Estimates, from a fitted model

For each compound: ML-estimated electronic permittivity; ML-estimated point of fusion [kelvin]
BaLaZnGa₃O₈, 3.5, 1809
K₉Ba₈Ti₂As₁₁, 6.7, 1259
CdSn₀.₉Si₀.₁As₂, 13, 953
CoPtO3, 7.0, 1497
Cr₂GeS₄ (Fd-3m, no. 227), 11, 1310
Ba₃N₂, 8, 1203
Ba4Ti2.4Pt0.6O10, 4.4, 1873
Rb₂Mn₂Zn₂SnCl₁₈, 3.4, 541